These calculated values have been blurred a little, so none is exact

approximate HSE06 predicts that a N atom occupying an O site paired with Sr in place of one Hf atom in m-HfO2 has an energy gain upon N_O(+4) + Sr_Hf(-2) → N_O–Sr_Hf(+2) of 2.74 eV.
approximate r2SCAN predicts that interstitially diffusing Li in the +1 charge state in θ-Al2O3 has a migration energy (along [0 1 0]) of 0.85 eV.
approximate HSE06 predicts that B on the C sublattice as a nearest neighbour of Ge substituting for Si in 4H-SiC has a binding energy with pair and constituents neutral of 0.14 eV.